| compound | symmetry | theory | shear wave velocity [km s⁻¹] |
|---|---|---|---|
| ordered In0.5Ga0.5Fe6Ag | P-6m2, No. 187 | ML-r²SCAN | 2.35 |
| Sr4Ca8Mg3Pd9 | Pbcm, No. 57 | ML-r²SCAN | 2.13 |
| Cu5Ga5Sn | P-6m2 | ML-r²SCAN | 2.07 |
| Ba7SrTi4Pb4O24 | P-1 | ML-r²SCAN | 3.18 |
| Sc2AgSn2 | P4/mbm, No. 127 | ML-r²SCAN | 2.32 |
| ZrNiIrZn | I-4m2 | ML-r²SCAN | 2.30 |
| FRuSn | C2/m | ML-r²SCAN | 2.03 |
| Ba15Cu8MnO24 | P1, No. 1 | ML-r²SCAN+U | 2.41 |
| Ca2Cu4BGe3 | P-4m2 | ML-r²SCAN | 2.77 |
| NbSbO5 | C2/c, No. 15 | ML-r²SCAN+rVV10 | 4.23 |
| TiAuPt4 | C2/m | ML-r²SCAN | 2.02 |
| Nb2InGa4Bi | I4mm, No. 107 | ML-r²SCAN | 2.67 |
| Ta4SiC2As | P3m1, No. 156 | ML-r²SCAN | 3.27 |
| YMg6Zn2P4Pt3 | P212121, No. 19 | ML-r²SCAN | 2.68 |
| ordered LaY3Te0.5Se1.5 | Imm2, No. 44 | ML-r²SCAN | 2.44 |
| MgB4P4C3 | P-3m1 | ML-r²SCAN+rVV10 | 6.44 |
| Cu2TiBSe4 | I-4, No. 82 | ML-r²SCAN | 2.35 |
| YHf4S8 | R-3m, No. 166 | ML-r²SCAN | 2.72 |
| Co3Sc2Ge3O12 | Ia-3d, No. 230 | ML-r²SCAN+U | 3.33 |
| BeNb3Po6 | P6322, No. 182 | ML-r²SCAN | 1.84 |
| MnNb2Si | P63/mmc | ML-r²SCAN | 3.37 |
| Na2In3Ge | P3m1, No. 156 | ML-r²SCAN | 1.85 |
| MoRh5 | P321 | ML-r²SCAN | 3.47 |
| Mn6NbAl6Fe9Pd3 | P-1, No. 2 | ML-r²SCAN | 2.89 |